Surrogate-model predictions

Crystal & Space group & System & Functional & Remark & Result \\
\hline
rutile TiO2 & P42/mnm & interstitial Cr next to interstitial Fe & ML-predicted DFT-HSE06 & - & binding energy (energy cost of separating the pair) for ($\mathrm{Cr_{i}}$–$\mathrm{Fe_{i}}$)$^{+3}$ from $\mathrm{Cr_{i}}^{+2}$ + $\mathrm{Fe_{i}}^{+1}$ 0.21 eV \\
GaSb & F-43m & S migration by the interstitial mechanism, zinc-blende, charge 0 & ML-predicted DFT-r2SCAN & - & migration barrier 0.83 eV \\
3C-SiC & - & Mn interstitial migration, q=0 & surrogate DFT-r2SCAN & - & migration barrier 2.42 eV \\
diamond (C) & - & vanadium interstitial next to a substitutional Si atom & ML-predicted DFT-HSE06 & - & binding energy (energy cost of separating the pair) for Fermi energy at the conduction band edge 1.14 eV \\
Ge & - & Zn–C complex ($\mathrm{Zn_{Ge}}$–$\mathrm{C_{Ge}}$) & ML-predicted DFT-HSE06 & - & binding energy (energy cost of separating the pair) for Fermi energy at the conduction band edge 0.4 eV \\
wurtzite AlN & P63mc & Mn on Al's site next to interstitial N & surrogate DFT-HSE06 & - & binding energy (energy cost of separating the pair) for neutral defects 1.7 eV \\
zinc-blende GaAs & F-43m & Br on As's site next to interstitial vanadium (V, which isn't a vacancy) & ML-estimated DFT-HSE06 & shallow levels aren't counted & (+3/+2) triple donor level above the valence band 0.48 eV \\
ZnSe & - & Cr–Ni complex ($\mathrm{Cr_{i}}$–$\mathrm{Ni_{Zn}}$) & estimated DFT-HSE06 & - & binding energy (energy cost of separating the pair) for neutral defects 0.73 eV \\
tetragonal SrTiO$_3$ & - & Hf–C complex ($\mathrm{Hf_{Sr}}$–$\mathrm{C_{O}}$) & surrogate DFT-HSE06 & - & binding energy (energy cost of separating the pair) for ($\mathrm{C_{O}}$–$\mathrm{Hf_{Sr}}$)$^{+6}$ from $\mathrm{C_{O}}^{+4}$ + $\mathrm{Hf_{Sr}}^{+2}$ 0.46 eV \\
ZnO & - & Mn–Mg complex ($\mathrm{Mn_{Zn}}$–$\mathrm{Mg_{Zn}}$) & estimated DFT-HSE06 & - & binding energy (energy cost of separating the pair) for ($\mathrm{Mg_{Zn}}$–$\mathrm{Mn_{Zn}}$)$^{0}$ from $\mathrm{Mg_{Zn}}^{0}$ + $\mathrm{Mn_{Zn}}^{0}$ 0.02 eV \\
rutile SnO$_2$ & - & Zn–P complex ($\mathrm{Zn_{Sn}}$–$\mathrm{P_{O}}$) & ML-DFT-HSE06 & - & binding energy (energy cost of separating the pair) for ($\mathrm{P_{O}}$–$\mathrm{Zn_{Sn}}$)$^{+1}$ from $\mathrm{P_{O}}^{+3}$ + $\mathrm{Zn_{Sn}}^{-2}$ 4.07 eV \\
wurtzite GaN & P63mc & F on N's site next to interstitial N & ML-estimated DFT-HSE06 & shallow levels aren't counted & (+2/+1) double donor level above the valence band 0.32 eV \\